A fitted model's guesses for possibly hypothetical materials (not first-principles results)

With ML-HSE06, we obtain for Mg on Ga's site in GaSb [P63mc] (remark: further charges may be stable) a trap level E_t − E_v (0/−) of 0.02 eV. With ML-DD-RSH-CAM, we obtain for O vacancy in C18H32ZnP6O8 [C2] (remark: further charges may be stable) a trap level E_t − E_v (0/−) of 6.90 eV. With ML-r²SCAN+rVV10 with HSE06 band edges, we obtain for Zn vacancy in C12H14O4Zn [Cc] (remark: further charges may be stable) a trap level E_t − E_v (0/−) of 2.29 eV. With ML-HSE06, we obtain for a Si-on-S antisite defect in Ga2SiS5 [P21] (remark: further charges may be stable) a trap level E_t − E_v (0/−) of 2.00 eV. With ML-HSE06, we obtain for substitutional Zn on the Cu site in cuprite red copper oxide (remark: further charges may be stable) a trap level E_t − E_v (0/−) of 1.89 eV. Calculations on substitutional Si on the B site in lanthanum metaborate (LaB3O6) [C2/c] with ML-r²SCAN with HSE06 band edges (remark: further charges may be stable) yield a trap level E_t − E_v (0/−) of 4.90 eV. Calculations on substitutional Ga on the Ge site in K3Ge(OH)Zn3·H2O [P-1] with ML-DD-RSH-CAM (remark: further charges may be stable) yield a trap level E_t − E_v (0/−) of 1.95 eV. With ML-r²SCAN+rVV10 with HSE06 band edges, we obtain for substitutional N on the As site in MgBeSn2As4 [I-4] (remark: further charges may be stable) a trap level E_t − E_v (0/−) of 1.16 eV. With ML-r²SCAN with HSE06 band edges, we obtain for Mg on Tm's site in RbTmO2 [R-3m] (remark: further charges may be stable; 4f levels left out) a trap level E_t − E_v (0/−) of 1.18 eV. With ML-HSE06, we obtain for a H-site vacancy in Ba2(NO3)(OH)3 [P-62m] (remark: further charges may be stable) a trap level E_t − E_v (0/−) of 2.78 eV. Calculations on substitutional Mg on the Al site in aluminium nitride (AlN) [P63mc] with ML-r²SCAN with HSE06 band edges (remark: further charges may be stable) yield a trap level E_t − E_v (0/−) of 0.95 eV. Calculations on substitutional Cd on the Cu site in YCuO2 [R-3m] with ML-HSE06 (remark: further charges may be stable) yield a trap level E_t − E_v (0/−) of 2.70 eV. Calculations on substitutional Sr on the Ag site in CsAgCu2S2 [C2/m] with ML-HSE06 (remark: further charges may be stable) yield a trap level E_t − E_v (0/−) of 2.46 eV. Calculations on substitutional Mg on the P site in Sr3Cd2P2Se2 [R-3m] with ML-r²SCAN with HSE06 band edges (remark: further charges may be stable) yield a trap level E_t − E_v (0/−) of 1.13 eV. With ML-HSE06, we obtain for an O-site vacancy in C17H20N2O [P1] (remark: further charges may be stable) a trap level E_t − E_v (0/−) of 4.12 eV. Calculations on a F-site vacancy in LiCuCdF6 [P-31c] with ML-HSE06 (remark: further charges may be stable) yield a trap level E_t − E_v (0/−) of 3.53 eV. Calculations on S vacancy in SrCuSF [P4/nmm] with ML-r²SCAN with HSE06 band edges (remark: further charges may be stable) yield a trap level E_t − E_v (0/−) of 2.77 eV. Calculations on In on Sn's site in ZnSnSbAs [Cc] with ML-r²SCAN+rVV10 with HSE06 band edges (remark: further charges may be stable) yield a trap level E_t − E_v (0/−) of 0.00 eV. Calculations on substitutional Bi on the Rb site in RbSbAsP [I212121] with ML-r²SCAN+rVV10 with HSE06 band edges (remark: further charges may be stable) yield a trap level E_t − E_v (0/−) of 1.25 eV. Calculations on substitutional Mo on the vanadium site in αII-oxovanadium(V) phosphate with ML-r²SCAN+rVV10 with HSE06 band edges (remark: further charges may be stable) yield a trap level E_t − E_v (0/−) of 3.06 eV. Calculations on S vacancy in Y2ScInS6 [R3] with ML-HSE06 (remark: further charges may be stable) yield a trap level E_t − E_v (0/−) of 2.70 eV. With ML-r²SCAN with HSE06 band edges, we obtain for substitutional Cr on the Be site in BeSnAs2 [I-42d] (remark: further charges may be stable) a trap level E_t − E_v (0/−) of 0.90 eV. Calculations on substitutional Mn on the La site in La3CuSiSe7 [P63] with ML-r²SCAN+rVV10 with HSE06 band edges (remark: further charges may be stable) yield a trap level E_t − E_v (0/−) of 0.54 eV. With ML-r²SCAN with HSE06 band edges, we obtain for substitutional Si on the Ra site in Ra2LuTaO6 [Fm-3m] (remark: further charges may be stable) a trap level E_t − E_v (0/−) of 4.49 eV.